Estimates from a network trained on simulations for known or invented materials.

ML-HSE06 gives a substitutional S impurity at the N site in Sr3GaN3 [P63/m] (remark: further charges may be stable) a donor level (1+/0) above E_v of 1.43 eV.
ML-r²SCAN+rVV10 gives a-Zn–Hf–O (23 at.% Zn, 18 at.% Hf and 59 at.% O) (remark: a learned potential made the glass) a Young's modulus (Y) of 115 GPa.
ML-r²SCAN+U+rVV10 predicts that Cd3MnCl8 [R-3m] (at 300 K) has a κ_L (isotopically pure) of 2.21 W/m-K.
ML-r²SCAN with hybrid band edges predicts that amorphous La1O0.91N0.39 on monolayer MoTe2 (remark: a learned potential made the glass; this method failed a lab check) has a ΔE_c (La1O0.91N0.39 relative to MoTe2) of 1.93 eV.
ML-r²SCAN+U+rVV10 predicts that MgSc2Tl2ZnBr12 [C2/c] has a hole effective mass m_h* of 2.05 m₀.
ML-r²SCAN+rVV10 gives ZnWGe metallic glass (atomic ratio Zn:W:Ge = 56:15:29) (remark: a learned potential made the glass) an energy of formation from the elements of 0.23 eV atom⁻¹.
ML-r²SCAN+rVV10 predicts that La3CSe2 [C2/c] has an E_form of -1.64 eV atom⁻¹.
ML-r²SCAN+rVV10 with HSE06 band edges predicts that an Ag vacancy in Ag2CaSnSe4 [I-4] (in the growth that favours it most) (remark: further charges may be stable) has a formation energy ΔE_f with the Fermi level at the center of the bandgap of 0.35 eV.
ML-r²SCAN+rVV10 gives SnAs2S5 [P1] an average electron effective mass of 0.72 m₀.
ML-r2SCAN gives PdW5Co4 [P4/mmm] a B_0 of 270 GPa.
ML-r²SCAN+U gives BaNi(CO3)2 [R-3] a shear modulus G of 30.8 GPa.
ML-r2SCAN predicts that Zr25MoAsO52 [Pba2] (at 300 K) has a κ_L (isotopically pure) of 3.03 W/m-K.
ML-r²SCAN with HSE06 band edges predicts that a substitutional Tm impurity at the Mg site in MgAl2SiN4 [I-42m] (remark: further charges may be stable; 4f levels left out) has a donor level (1+/0) above E_v of 4.42 eV.
ML-r2SCAN predicts that a dilute Sc solute in Hf [P63/mmc] has an enthalpy of solution from the pure element of 0.02 eV.
ML-HSE06 with spin–orbit coupling predicts that the AlxGa1−xAs (x = 0.125)/Al0.875Ga0.125As0.5P0.5 heterojunction on a (001) GaSb substrate (remark: this method failed a lab check) has a ΔE_v (Al0.125Ga0.875As relative to Al0.875Ga0.125As0.5P0.5) of 0.47 eV.
ML-r2SCAN gives Ba7InRh8Te8O48 [C2] an estimated E_g of 0.08 eV.